# Properties predicted by machine learning for materials that may not exist (not calculations)

[ML-r2SCAN+rVV10] As1 Cu1 Ga2 Te2 (Cmc2₁): estimated smallest direct band-gap energy E_g,dir = 0.48 eV
[ML-HSE06] HfSnGe2Se6 (R3): estimated smallest direct band-gap energy E_g,dir = 1.54 eV
[ML-HSE06] chromium fluoride CrF₅ (C2/c): estimated smallest direct band-gap energy E_g,dir = 2.82 eV
[ML-HSE06] C12H7I2NO6 (Pc): estimated smallest direct band-gap energy E_g,dir = 2.59 eV
[ML-HSE06] Be3 Cd2 Se4 Te1 (P2₁): estimated smallest direct band-gap energy E_g,dir = 2.82 eV
[ML-HSE06] chromium iron molybdenum oxide Cr₃Fe₄MoO₁₂ (P3): estimated smallest direct band-gap energy E_g,dir = 1.77 eV
[ML-HSE06] Cs4Mg3GeI12 (R-3m): estimated smallest direct band-gap energy E_g,dir = 3.32 eV
[ML-r2SCAN] manganese platinum oxide Mn₂PtO₆ (P3̄1m): estimated smallest direct band-gap energy E_g,dir = 1.31 eV
[ML-r2SCAN] In2PaO5 (C2/c): estimated smallest direct band-gap energy E_g,dir = 0.91 eV
[ML-HSE06] SrAg2SnS4 (P3121): estimated smallest direct band-gap energy E_g,dir = 1.86 eV
[ML-r2SCAN] bismuth tungsten oxide Bi₆WO₁₂ (R3̄): estimated smallest direct band-gap energy E_g,dir = 2.88 eV
[ML-r2SCAN] Al4 Ba3 Ca9 F4 O16 (Pmma): estimated smallest direct band-gap energy E_g,dir = 5.06 eV
[ML-r2SCAN] Al1 La1 O6 Sc1 Y1 (P1̄): estimated smallest direct band-gap energy E_g,dir = 5.08 eV
[ML-r2SCAN+rVV10] C₁₃H₈ClPO₃ (P1̄): estimated smallest direct band-gap energy E_g,dir = 3.50 eV
[ML-GW (G0W0@r2SCAN)] barium indium protactinium sulfide Ba₂InPaS₆ (P2₁/c): estimated smallest direct band-gap energy E_g,dir = 3.25 eV
[ML-r2SCAN] Be1 Bi1 La2 O7 Y1 (R3̄): estimated smallest direct band-gap energy E_g,dir = 3.45 eV
[ML-r2SCAN+U] O6 Si2 Zr1 (Cm): estimated smallest direct band-gap energy E_g,dir = 5.63 eV
[ML-r2SCAN] Na2 O8 Pt1 S2 (P1̄): estimated smallest direct band-gap energy E_g,dir = 2.54 eV
[ML-HSE06] K2NaRhCl6 (P-3m1): estimated smallest direct band-gap energy E_g,dir = 3.43 eV
[ML-r2SCAN] barium gallium lanthanum oxide BaGa₂La₂O₇ (P3̄m1): estimated smallest direct band-gap energy E_g,dir = 3.99 eV
[ML-r2SCAN+rVV10] lithium yttrium indium telluride Li₂YInTe₄ (P2/m): estimated smallest direct band-gap energy E_g,dir = 0.55 eV
[ML-r2SCAN] As2 In1 O6 Y1 (R3): estimated smallest direct band-gap energy E_g,dir = 4.09 eV
[ML-r2SCAN] As2 Mg1 O8 Zr1 (Cmm2): estimated smallest direct band-gap energy E_g,dir = 2.34 eV
[ML-HSE06] barium lanthanum beryllium oxide BaLa₂BeO₅ (P2₁/c): estimated smallest direct band-gap energy E_g,dir = 5.29 eV
[ML-r2SCAN+rVV10] Al2H2ICl3 (P3m1): estimated smallest direct band-gap energy E_g,dir = 3.82 eV
[ML-r2SCAN+U] B1 Co1 Ho1 O4 (Pnma) (remark: 4f levels left out): estimated smallest direct band-gap energy E_g,dir = 3.49 eV
[ML-r2SCAN+rVV10] KLiOsBr6 (P-31c): estimated smallest direct band-gap energy E_g,dir = 0.36 eV
[ML-r2SCAN+rVV10] Ag2 O5 Te2 (Ima2): estimated smallest direct band-gap energy E_g,dir = 2.22 eV
[ML-r2SCAN] Ca1 N2 Si1 (Cmce): estimated smallest direct band-gap energy E_g,dir = 3.72 eV
[ML-HSE06] CaBr2F8 (C2/m): estimated smallest direct band-gap energy E_g,dir = 4.85 eV
[ML-HSE06] O2 S1 Y2 (C2/m): estimated smallest direct band-gap energy E_g,dir = 4.42 eV
[ML-r2SCAN+U+rVV10] Hf1 O3 Te1 (P1̄): estimated smallest direct band-gap energy E_g,dir = 1.77 eV